melt-quenched amorphous Hf0.44Te0.29Se0.27 by ML-r2SCAN+rVV10 (remark: a learned potential made the glass) → Young's modulus 56 GPa
melt-quenched amorphous Si0.66Al0.18B0.11P0.05O1.88 by ML-r2SCAN+rVV10 (remark: a learned potential made the glass) → Young's modulus 64 GPa
amorphous Zr50B36Si14 by ML-r2SCAN (remark: a learned potential made the glass; the modulus is about 15% above a fully relaxed glass's) → Young's modulus 159 GPa
melt-quenched amorphous Ga0.66Al0.22Sn0.12O1.56 by ML-r2SCAN+rVV10 (remark: a learned potential made the glass) → Young's modulus 130 GPa
melt-quenched amorphous Si0.08Te0.89Se0.03 by ML-r2SCAN+rVV10 (remark: a learned potential made the glass) → Young's modulus 18.3 GPa
melt-quenched amorphous Ge0.36As0.36S0.28 by ML-r2SCAN+rVV10 (remark: a learned potential made the glass) → Young's modulus 39.0 GPa
melt-quenched amorphous Hf0.25P0.13S0.62 by ML-r2SCAN+rVV10 (remark: a learned potential made the glass) → Young's modulus 40.5 GPa
amorphous W79Hf15N6 by ML-r2SCAN (remark: a learned potential made the glass; the modulus is about 15% above a fully relaxed glass's) → Young's modulus 198 GPa
melt-quenched amorphous Al0.34Ga0.23Zn0.21Sr0.22O1.285 by ML-r2SCAN+rVV10 (remark: a learned potential made the glass) → Young's modulus 86 GPa
a-Zr0.81B0.13P0.06 by ML-r2SCAN (remark: a learned potential made the glass; the modulus is about 15% above a fully relaxed glass's) → Young's modulus 87 GPa
melt-quenched amorphous Sc0.08Zr0.02B0.87N0.03 (1.938 g/cc) by ML-r2SCAN+rVV10 (remark: a learned potential made the glass) → Young's modulus 201 GPa
melt-quenched amorphous Sr0.78N0.22 (2.540 g/cc) by ML-r2SCAN+rVV10 (remark: a learned potential made the glass) → Young's modulus 35.5 GPa